Surrogate-model predictions

We ran ML-r²SCAN+rVV10 on a cubic ScPtSb(110)/cubic YNiSb(110) stack and found that its work of separation is 3.17 J/m².
We ran ML-r²SCAN+rVV10 on a hexagonal tantalum disulfide (0001)/tetragonal Nb5Te4(110) stack and found that its work of separation is 0.6 J/m².
We ran ML-r²SCAN+rVV10 on an orthorhombic Y4C5(100)/tetragonal CoPt(100) stack and found that its work of separation is 2.46 J/m².
When a tetragonal PdHg(101)/tetragonal Ti3Ge(110) stack is calculated with ML-r²SCAN+rVV10, the work of separation is 2.6 J/m².
We ran ML-r²SCAN+rVV10 on a cubic potassium(110)/orthorhombic molybdenum diphosphide (021) stack and found that its work of separation is 1.03 J/m².
When P63/mmc AuSn(10-10) on Cmcm BaPd(010) is calculated with ML-r²SCAN+rVV10, the work of separation is 1.53 J/m².
When a cubic MgAg(111)/cubic niobium(100) stack is calculated with ML-r²SCAN+rVV10, the work of separation is 2.91 J/m².
When Fm-3m Ag(110) on Pm-3n Mo3Ga(100) is calculated with ML-r²SCAN+rVV10, the work of separation is 2.87 J/m².
We ran ML-r²SCAN+rVV10 on a cubic cobalt disilicide (110)/cubic ytterbium(100) stack and found that its work of separation is 2.78 J/m².
When a hexagonal YCu5(0001)/trigonal titanium disulfide (0001) stack is calculated with ML-r²SCAN+rVV10 (remark: this method failed a lab check: work of separation), the work of separation is 2.09 J/m².
We ran ML-r²SCAN+rVV10 on a trigonal Ni2In3(01-11)/trigonal Zr5Te6(11-20) stack and found that its work of separation is 1.56 J/m².
When a cubic ScPt(110)/cubic nickel(110) stack is calculated with ML-r²SCAN+rVV10, the work of separation is 3.55 J/m².
When a cubic zinc selenide (111)B/cubic sodium oxide (111) stack is calculated with ML-r²SCAN+rVV10, the work of separation is 1.18 J/m².
We ran ML-r²SCAN+rVV10 on a hexagonal titanium(0001)/cubic LaMg2(111) stack and found that its work of separation is 2.55 J/m².
We ran ML-r²SCAN+rVV10 on the rhenium(0001)/sodium tantalate (010) interface (remark: this method failed a lab check: a work of adhesion's change between two substrates) and found that its work of separation is 0.73 J/m².
We ran ML-r²SCAN+rVV10 on P-3m1 Co2AlSi2(01-11) on Cmcm ScSi(010) and found that its work of separation is 2.32 J/m².
When a hexagonal Nb5N6(0001)/rhombohedral bismuth(0001) stack is calculated with ML-r²SCAN+rVV10, the work of separation is 1.52 J/m².
When a cubic lanthanum(111)/orthorhombic scandium monogermanide (111) stack is calculated with ML-r²SCAN+rVV10, the work of separation is 2 J/m².
When an orthorhombic Pd7Se4(010)/tetragonal tantalum arsenide (103) stack is calculated with ML-r²SCAN+rVV10, the work of separation is 1.89 J/m².
When a cubic titanium carbide (100)/cubic CuAu3(110) stack is calculated with ML-r²SCAN+rVV10, the work of separation is 2.14 J/m².
When a tetragonal Zr5Te4(110)/cubic potassium sulfide (110) stack is calculated with ML-r²SCAN+rVV10 (remark: this method failed a lab check: work of separation), the work of separation is 0.57 J/m².
When a rhombohedral molybdenum diboride (10-11)/indium monoselenide (0001) (P63/mmc) stack is calculated with ML-r²SCAN+rVV10 (remark: this method failed a lab check: work of separation), the work of separation is 1.22 J/m².
When a cubic triiron silicide (111)/cubic cadmium oxide (100) stack is calculated with ML-r²SCAN+rVV10 (remark: this method failed a lab check: work of separation), the work of separation is 2.64 J/m².
We ran ML-r²SCAN+rVV10 on a tetragonal zirconium trialuminide (001)/tetragonal lanthanum copper oxyselenide (102) stack (remark: this method failed a lab check: work of separation) and found that its work of separation is 1.52 J/m².